1. triclinic calcium beryllium sulfide (CaBeS₂) (space group P1, triclinic), (001) surface: ML-r2SCAN VBM depth below vacuum 5.8 eV
2. orthorhombic magnesium rhenium nitride (MgReN₃) (space group Cmme, orthorhombic), (111) surface: ML-r2SCAN VBM depth below vacuum 5.6 eV